formula	symmetry	case	method	remark	result
hexagonal Na3SeI7	P63mc	-	ML-r2SCAN+SOC	-	SOC-induced conduction-band spin splitting 0.3 meV
monoclinic NpBa2LiO6	C2/m	evaluated at temperature T = 300 K	ML-r²SCAN	-	median MFP of heat-carrying phonons 4.1 nm
orthorhombic PtNiIrFe	Pmmm	-	ML-r²SCAN	-	spin polarisation at the Fermi level -11 %
TbMg(110) [Pm-3m] on MoSe2(0001) [P63/mmc]	-	-	ML-r2SCAN+rVV10 with HSE06 band edges	this method failed a lab check; 4f levels left out	hole barrier height 0.84 eV
Nb7Mo4Cr	P1	-	ML-r²SCAN	-	density of states at the Fermi level with spin-orbit coupling 0.74 per eV per atom
rhombohedral Sn2Sc14HfC6N2	R-3m	-	ML-r²SCAN	-	average interband ε₂ between 800 and 2500 nm 17.7
tetragonal ZrSc2As3	I4/mmm	-	ML-r2SCAN+rVV10	-	bulk modulus −V(∂P/∂V) 105 GPa
tetragonal HfGeSe	P4/nmm	-	ML-r2SCAN+rVV10	-	cohesive energy Ec 5.60 eV per atom
monoclinic Zn5Au6Hf	P2/m	-	ML-r²SCAN	-	Debye velocity 1.56 km/s
tetragonal AuPt6Cr	P4/mmm	-	ML-r²SCAN	-	elastic stiffness C11 306 GPa
Ag10Bi4O3	I4/mmm	-	ML-r2SCAN+rVV10	-	R(450 nm) 45.8 %
orthorhombic Mo11Ni7Na4S18O10	Immm	-	ML-HSE06	-	crystal density 4.72 g cm⁻³